Neural-network predictions for real and hypothetical materials (not simulated directly).

C6H10Cl4B2Pt (P21/c) by ML-r2SCAN+rVV10 shifted to the HSE06 gap → ideal solar conversion efficiency of a 0.5 micron thick PV cell without phonon-assisted absorption 0.3 %